Rough figures, taken from calculations and perturbed at random

When Be on the Ga sublattice paired with F at a site normally held by N at nearest-neighbour distance in wurtzite GaN is calculated with approximate HSE06, the binding energy evaluated at the conduction band's bottom is 0.66 eV.

When Si at a site normally held by Hf in the first coordination shell of P substituting for Si in hafnon (HfSiO4) is calculated with approximate HSE06, the 0/-1 charge-state transition energy above the VBM is 5.27 eV.

We ran approximate HSE06 on the Ti_Ga-O_i pair in beta-Ga2O3 (C2/m) and found that its stabilization energy of the pair in Ti_Ga(+1) + O_i(0) → Ti_Ga–O_i(+1) is 0.23 eV.

We ran approximate HSE06 on one Ge atom in place of a host Zr atom next to an empty Zr lattice site in monoclinic ZrO2 (P21/c) (remark: the host may rearrange around Ge_Zr–v_Zr(-2); Ge_Zr–v_Zr(-4) may not be converged) and found that its thermodynamic charge transition level (-2/-4) from the valence band is 2.11 eV.

We ran approximate HSE06 on the nearest-neighbour pair of C on the O sublattice and the Zr_Hf substitutional defect in ferroelectric orthorhombic HfO2 and found that its E_B (neutral) is 0.02 eV.

When B on Si's site next to interstitial F in alpha-quartz SiO2 (P3221) is calculated with approximate HSE06 (remark: B_Si–F_i(-2) is lower with its parts further apart; B_Si–F_i can rearrange into a lower defect; F_i can rearrange into a lower defect), the binding energy (positive if they attract) (Fermi level at the conduction band's bottom) is -1.67 eV.

When C on Si's site next to S on C's site in 4H-SiC is calculated with approximate HSE06 (remark: C_Si–S_C can rearrange into a lower defect), the fixed-charge binding energy (q = 0) is 2.24 eV.